| Compound | Symmetry | Functional | Spin-orbit-induced spin splitting in the valence band [meV] |
|---|---|---|---|
| ordered Zr0.75Ti0.25Tl2O3 | P2_1/m, #11 | ML-r²SCAN with spin–orbit coupling | 0.00 |